Values estimated by a neural network for real and hypothetical materials (not simulated directly):

Calculations on amorphous Hf79Al21 oxide with ML-r²SCAN+rVV10 (remark: a learned potential made the glass) yield a ρ of 8.5 g cm⁻³.
With ML-r²SCAN+rVV10, we obtain for Zr–Si–O–N glass (21.1 at.% Zr, 16.6 at.% Si, 36.1 at.% O and 26.2 at.% N) (remark: a learned potential made the glass) a ρ of 4.5 g cm⁻³.
Calculations on amorphous Ir70Bi19Al11 oxide with ML-r²SCAN+rVV10 (remark: a learned potential made the glass) yield a ρ of 8.3 g cm⁻³.
With ML-r²SCAN+rVV10, we obtain for amorphous Pb52Ni48 oxide (remark: a learned potential made the glass) a ρ of 7.7 g cm⁻³.
Calculations on GeTeSe glass (atomic ratio Ge:Te:Se = 59:32:9) with ML-r²SCAN+rVV10 (remark: a learned potential made the glass) yield a ρ of 5.4 g cm⁻³.
Calculations on Ca–Y–Al–O glass (36.4 at.% Ca, 7.1 at.% Y, 3.8 at.% Al and 52.7 at.% O) with ML-r²SCAN+rVV10 (remark: a learned potential made the glass) yield a ρ of 3.3 g cm⁻³.
Calculations on GaTeSe glass (atomic ratio Ga:Te:Se = 26:65:9) with ML-r²SCAN+rVV10 (remark: a learned potential made the glass) yield a ρ of 5.4 g cm⁻³.
Calculations on LiTeS glass (atomic ratio Li:Te:S = 34:33:33) with ML-r²SCAN+rVV10 (remark: a learned potential made the glass) yield a ρ of 4.3 g cm⁻³.